Estimates for ideal, clean interfaces

When cubic HoRh (100) grown on cubic Rb<sub>2</sub>O (100) is calculated with surrogate r2SCAN+rVV10 (remark: this method failed a lab check: work of separation), the interface separation energy is 0.84 J/m².
When I4/mcm V5Si3(100) on Im-3m Ta(100) is calculated with surrogate r2SCAN+rVV10, the interface separation energy is 5.76 J/m².
When hexagonal Ti (10-11) grown on trigonal SiO<sub>2</sub> (10-10) is calculated with surrogate r2SCAN+rVV10 (remark: this method failed a lab check: work of separation), the interface separation energy is 3.89 J/m².
We ran surrogate r2SCAN+rVV10 on Be (0001) bonded to WO<sub>2</sub> (111) (tugarinovite type) (remark: this method has passed no lab check, and failed one on pairs that react) and found that its work of interfacial separation per unit area is 1.68 J/m².
When Pt<sub>3</sub>Sn (111) bonded to Al-ended LiAlO<sub>2</sub> (101) (γ-LiAlO2 type) is calculated with surrogate r2SCAN+rVV10 (remark: this method failed a lab check: a work of adhesion's change between two substrates), the work of interfacial separation per unit area is 1.26 J/m².
We ran surrogate r2SCAN+rVV10 on CuPd (110) bonded to Sc-ended ScB<sub>2</sub> (11−21) (aluminium diboride type) (remark: this method has passed no lab check, and failed one on pairs that react) and found that its work of interfacial separation per unit area is 2.93 J/m².
We ran surrogate r2SCAN+rVV10 on Sr (111) bonded to TiSi<sub>2</sub> (010) (C49 structure) (remark: this method has passed no lab check, and failed one on pairs that react) and found that its work of interfacial separation per unit area is 1.81 J/m².
We ran surrogate r2SCAN+rVV10 on orthorhombic PbO (100) grown on rhombohedral Ba<sub>2</sub>PCl (0001) and found that its interface separation energy is 0.18 J/m².
We ran surrogate r2SCAN+rVV10 on F-43m AlAs(110) on I-42d MgSiAs2(101) and found that its interface separation energy is 0.96 J/m².
When orthorhombic Ni<sub>2</sub>Si (101) grown on cubic Pd (110) is calculated with surrogate r2SCAN+rVV10, the interface separation energy is 4.17 J/m².
We ran surrogate r2SCAN+rVV10 on tetragonal CoPt (001) grown on cubic CdSe (100) (remark: this method failed a lab check: work of separation) and found that its interface separation energy is 2.24 J/m².
We ran surrogate r2SCAN+rVV10 on tetragonal Zr<sub>3</sub>Te (110) grown on tetragonal BaNb<sub>4</sub>O<sub>6</sub> (100) and found that its interface separation energy is 3.42 J/m².
When hexagonal Hf (10-11) grown on rhombohedral RbErO<sub>2</sub> (10-14) is calculated with surrogate r2SCAN+rVV10 (remark: this method failed a lab check: work of separation), the interface separation energy is 1.46 J/m².
We ran surrogate r2SCAN+rVV10 on Pm-3m HoTl(111) on Fm-3m YB12(111) and found that its interface separation energy is 3.7 J/m².
When orthorhombic BaMgF<sub>4</sub> (010) grown on tetragonal AuI (001) is calculated with surrogate r2SCAN+rVV10, the interface separation energy is 0.2 J/m².
When P63/mmc Tb(10-11) on Pm-3m CoGa(110) is calculated with surrogate r2SCAN+rVV10, the interface separation energy is 3.04 J/m².